Machine-learning estimates, not calculations

[estimated HSE06] β-Ga2O3, substitutional Li on the Ga site immediately neighbouring an interstitial Ga atom: binding energy for all-neutral constituents = 8.34 eV
[ML-HSE06] c-Si, Ru on Si's site next to interstitial Cr: binding energy for all-neutral constituents = 1.45 eV
[ML-HSE06] rhombohedral LaAlO3, Mg_Al substitutional defect in the first coordination shell of a single W atom replacing Al: charge-conserving binding energy for Mg_Al(-1) + W_Al(-1) → Mg_Al–W_Al(-2) = -0.05 eV
[ML-predicted HSE06] bixbyite In2O3, nearest-neighbor pair of a Cr atom at an interstitial site and Be substituting for In: stabilization energy of the pair in Be_In(-1) + Cr_i(+3) → Be_In–Cr_i(+2) = 2.48 eV
[ML-estimated HSE06] 4H-SiC, Al on C's site next to As on Si's site (remark: shallow levels aren't counted): thermodynamic +2/+1 level above the valence band = 0.33 eV
[estimated HSE06] m-ZrO2, Li_Zr-Mg_Zr complex (remark: shallow levels aren't counted): energy of the 0/-1 transition above the valence band top = 1.06 eV
[ML-HSE06] α-quartz SiO2, nearest-neighbor pair of an extra, interstitial F atom and a Zn_Si substitution (remark: shallow levels aren't counted): ε(+1/0) − E_V = 0.68 eV
[estimated HSE06] HfSiO4 (I41/amd), As_O-Si_Hf complex: pair binding energy for a Fermi level at the valence band's top = 2.13 eV
[surrogate HSE06] wurtzite BeO (P63mc), complex of a single In atom replacing Be and a single Si atom replacing Be at nearest-neighbour separation: energy lowering upon pairing, In_Be(-1) + Si_Be(-2) → In_Be–Si_Be(-3) = 0.96 eV
[surrogate HSE06] wurtzite AlN (P63mc), Mn_Al-V_Al pair (remark: shallow levels aren't counted): distance of the +1/0 level below the conduction band = 4.16 eV
[estimated HSE06] bixbyite Sc2O3, mobile interstitial Ge in charge state +4: migration barrier = 2.05 eV
[ML-predicted HSE06] Hf0.5Zr0.5O2 in hafnia's polar orthorhombic form, with Hf and Zr in alternate (001) planes, extra, interstitial Na atom beside Si substituting for O (remark: shallow levels aren't counted): -1/-3 transition level relative to the CBM (downward) = 0.15 eV
[estimated HSE06] zircon (ZrSiO4), single F interstitial directly beside the La-on-Zr substitution: binding energy associated with La_Zr(0) + F_i(+1) → La_Zr–F_i(+1) = 0.83 eV
[estimated r2SCAN] Ti, I substituting Ti and migrating via a Ti vacancy, hcp: activation energy for migration = 0.88 eV
[estimated HSE06] zinc-blende SiGe, Y occupying one Ge site and a single B atom replacing Si side by side, an ordered alloy (remark: shallow levels aren't counted): thermodynamic charge transition level (-1/-2) from the valence band = 0.74 eV
[estimated r2SCAN] GaAs (F-43m), Re hopping via vacancies, zinc-blende, on Ga's site, paired with a vacancy of Ga, charge -2: migration barrier = 2.29 eV
[estimated HSE06] wurtzite GaN, one Li atom in an interstitial position immediately neighbouring Na at a site normally held by Ga (remark: shallow levels aren't counted): 0/-1 level relative to the VBM = 0.62 eV
[ML-HSE06] α-Al2O3 (R-3c), C replacing an O atom next to Sc in place of one Al atom: charge-conserving binding energy for C_O(-1) + Sc_Al(0) → C_O–Sc_Al(-1) = 0.21 eV
[estimated HSE06] cuprite (Cu2O), La on Cu's site next to Mg on Cu's site: fixed-charge binding energy for La_Cu(0) + Mg_Cu(+1) → La_Cu–Mg_Cu(+1) = 0.76 eV
[ML-predicted r2SCAN] La2O3 (P-3m1), C migration by the vacancy mechanism, hexagonal, on O's site, paired with a vacancy of O, charge +2: energy barrier for diffusion (excluding formation) = 1.46 eV
[estimated HSE06] monoclinic HfO2, Lu on Hf's site next to interstitial O (remark: shallow levels aren't counted): +1/0 thermodynamic level below the CBM = 4.5 eV
[ML-HSE06] bulk 2H-MoS2, nearest-neighbor pair of a Si_S substitution and an In_Mo substitution: binding energy (positive if they attract) (In_Mo(-1) + Si_S(0) → In_Mo–Si_S(-1)) = 0.48 eV
[ML-estimated HSE06] zinc-blende CdTe (F-43m), nearest-neighbour configuration of the Cu-on-Cd substitution and substitutional Se on the Te site (remark: shallow levels aren't counted): 0/-1 ionization level above the VBM = 0.26 eV
[surrogate HSE06] β-Si3N4, As on N's site next to Si on N's site: defect-pair binding energy for As_N(-2) + Si_N(-1) → As_N–Si_N(-3) = 0.51 eV